Surrogate-model predictions

According to estimated r²SCAN, migration of the tungsten interstitial in titanium dioxide (TiO2) (space group P42/mnm, no. 136) (rutile, 2+ charge state) has a migration barrier of 1.93 eV. At the ML-predicted r²SCAN level, vacancy-assisted diffusion of substitutional indium on silicon sites in silicon carbide (SiC) (space group F-43m, no. 216) (3C, 1- charge state) shows a migration barrier of 4.63 eV.